* RaHgO₂ (R-3m, rhombohedral): ML-r2SCAN isotope-pure κ_ph at T = 300 K, averaged over directions (BTE, r2SCAN) 5.9 W/m·K
* MgAl₂TiN₄ (Pmn2₁, orthorhombic), temperature: 300: ML-r2SCAN isotope-pure κ_ph at T = 300 K, averaged over directions (BTE, r2SCAN) 71 W/m·K
* CeOs4P12 (Cm), at 300 K: ML-r2SCAN+rVV10 lattice thermal conductivity without isotope scattering 17.4 W/m·K
* BaSm2PdO5 (P4/mbm), at 300 K: ML-r2SCAN lattice thermal conductivity without isotope scattering 3.18 W/m·K
* FrRb₃Nd₄S₈ (Pmmn, orthorhombic), at 300 K: ML-r2SCAN+rVV10 lattice thermal conductivity without isotope scattering 1.94 W/m·K
* LiInSb3As (Pnma), temperature: 300: ML-r2SCAN isotope-pure κ_ph at T = 300 K, averaged over directions (BTE, r2SCAN) 1.34 W/m·K
* Sr₂Dy₄ZnTeO₁₂ (P3₁21, trigonal): ML-r2SCAN isotope-pure κ_ph at T = 300 K, averaged over directions (BTE, r2SCAN) 2.46 W/m·K
* FeIrSbO₆ (P4₂nm, tetragonal), at 300 K: ML-r2SCAN+U lattice thermal conductivity without isotope scattering 25.3 W/m·K